README: all listed values are machine-learned estimates of what the stated method would give and should not be cited as calculations or measurements. Some random noise has been added.

What does estimated DFT (r2SCAN) give for the energy of segregation (dopant at the optimal interface site minus dopant in the semiconductor) of an extra Ta atom between lattice sites at the plane of contact between Hf2La2O7 and Si (001) (remark: an idealized interface; a learned potential made the glass)? 0.6 eV.
Question: For the Ta_i defect where V3Ge (relaxed from COD 1538974) meets Si (110) (remark: an idealized interface), what is the best-site segregation energy in estimated DFT (r2SCAN)? Answer: about -2.7 eV.
When one Sn atom in place of a host Si atom at the interface of ScIn3 (relaxed from COD 1539387) on Si (001) (remark: an idealized interface) is treated with estimated DFT (r2SCAN), the segregation energy is about -0.20 eV.
The interface segregation energy obtained with estimated DFT (r2SCAN) for Zn on the Si sublattice at the Si (110) face beneath a layer of TaNi2Ga (relaxed from COD 1522471) (remark: an idealized interface) is -1.97 eV.
According to estimated DFT (r2SCAN), the best-site segregation energy (interface minus semiconductor interior) for a single Zn atom replacing Ge sitting between the TaPd2 (relaxed from COD 1523675) film and the Ge (110) surface (remark: an idealized interface) equals -1.28 eV.
The estimated DFT (r2SCAN) functional places the segregation energy per atom (most stable interface position minus a position inside the semiconductor) for N at an interstitial site at an interface site in the MoN/Si (110) stack (remark: an idealized interface) at -1.8 eV.
The estimated DFT (r2SCAN) prediction for the minimum segregation energy (interface minus semiconductor interior, at the most favourable site) of the Hf2Cu/Si (001) heterointerface hosting the Pt_i defect (remark: an idealized interface) is -3.36 eV.
